ML estimates for materials that may not exist.

crystal & functional & result \\
\hline
SrBi₂Ta₂O₉(100)/As₂Te₃(001) & ML-r²SCAN+rVV10 with HSE06 band edges & valence band discontinuity ΔEv (positive if higher in SrBi₂Ta₂O₉) -3.0 eV \\
I41/amd HfSiO4(100) on Fm-3m ZrO2(110) & ML-r²SCAN+rVV10 with HSE06 band edges & valence band discontinuity ΔEv (positive if higher in HfSiO₄) -0.9 eV \\
BeSe(110)/AlP(110) & ML-r²SCAN+rVV10 with HSE06 band edges & valence band discontinuity ΔEv (positive if higher in BeSe) -0.1 eV \\
CaSe(100)/LaBr₃(10-11) & ML-r²SCAN+rVV10 with HSE06 band edges & valence band discontinuity ΔEv (positive if higher in CaSe) 2.0 eV \\
Fm-3m CaS(100) on C2/m GaTe(20-1) & ML-r²SCAN+rVV10 with HSE06 band edges & valence band discontinuity ΔEv (positive if higher in CaS) -0.4 eV \\
P-4m2 InGaSb2(100) [zincblende (110)] on I4/mmm CaO2(001) & ML-r²SCAN+rVV10 with HSE06 band edges & valence band discontinuity ΔEv (positive if higher in InGaSb₂) 1.9 eV \\
Fm-3m SrS(100) on Pbam PbZrO3(100) & ML-r²SCAN+rVV10 with HSE06 band edges & valence band discontinuity ΔEv (positive if higher in SrS) 0.0 eV \\
Te(10-10)/SiS₂(010) & ML-r²SCAN+rVV10 with HSE06 band edges & valence band discontinuity ΔEv (positive if higher in Te) 2.3 eV \\
SrMg₂N₂(0001)/Na₂O(111) & ML-r²SCAN+rVV10 with HSE06 band edges & valence band discontinuity ΔEv (positive if higher in SrMg₂N₂) 1.7 eV \\
AlO₂H(100)/TiS₂(0001) & ML-r²SCAN+rVV10 with HSE06 band edges & valence band discontinuity ΔEv (positive if higher in AlO₂H) -1.8 eV \\
rhombohedral GeTe(11-20)/cubic CdSe(110), lattice match 3 & ML-r²SCAN+rVV10 with HSE06 band edges & valence band discontinuity ΔEv (positive if higher in GeTe) 1.4 eV \\
PbTe(111)/SrCaSi(100) & ML-r²SCAN+rVV10 with HSE06 band edges & valence band discontinuity ΔEv (positive if higher in PbTe) -0.5 eV \\
Pnma CaZrO3(001) on Ia-3 Sc2O3(110) & ML-r²SCAN+rVV10 with HSE06 band edges & valence band discontinuity ΔEv (positive if higher in CaZrO₃) -0.2 eV \\
cubic LaAlO₃(110)/PbCl₂(001), lattice match 3 & ML-r²SCAN+rVV10 with HSE06 band edges & valence band discontinuity ΔEv (positive if higher in LaAlO₃) 0.3 eV \\
MgV₂O₆(001)/Si(111) & ML-r²SCAN+rVV10 with HSE06 band edges & valence band discontinuity ΔEv (positive if higher in MgV₂O₆) -2.9 eV \\
Fm-3m K2Se(111) on Pm-3m KMgF3(100), fit 2 & ML-r²SCAN+rVV10 with HSE06 band edges & valence band discontinuity ΔEv (positive if higher in K₂Se) 4.9 eV \\
P-3m1 CaMg2As2(10-11) on P-4m2 AlInAs2(001) [zincblende (100)] & ML-r²SCAN+rVV10 with HSE06 band edges & valence band discontinuity ΔEv (positive if higher in CaMg₂As₂) -0.1 eV \\
Ca₃VN₃(100)/BaNiF₆(11-20) & ML-r²SCAN+rVV10 with HSE06 band edges & valence band discontinuity ΔEv (positive if higher in Ca₃VN₃) 3.1 eV \\
R-3m Ba3Nb2O8(01-12) on Cmc21 Bi2SiO5(100) & ML-r²SCAN+rVV10 with HSE06 band edges & valence band discontinuity ΔEv (positive if higher in Ba₃Nb₂O₈) -0.2 eV \\
P42/mnm GeO2(110) on C2/m Al2O3(100) & ML-r²SCAN+rVV10 with HSE06 band edges & valence band discontinuity ΔEv (positive if higher in GeO₂) -1.2 eV \\
SrCaSn(001)/tetragonal GeO₂(101) & ML-r²SCAN+rVV10 with HSE06 band edges & valence band discontinuity ΔEv (positive if higher in SrCaSn) 3.4 eV \\
KLaTe₂(01-12)/CaAl₄O₇(100) & ML-r²SCAN+rVV10 with HSE06 band edges & valence band discontinuity ΔEv (positive if higher in KLaTe₂) 2.8 eV \\
P-3m1 MgBr2(0001) on I41/amd YPO4(100) & ML-r²SCAN+rVV10 with HSE06 band edges & valence band discontinuity ΔEv (positive if higher in MgBr₂) 0.8 eV \\
F-43m ZnSe(100) on Fm-3m GeTe(100) & ML-r²SCAN+rVV10 with HSE06 band edges & valence band discontinuity ΔEv (positive if higher in ZnSe) -1.3 eV \\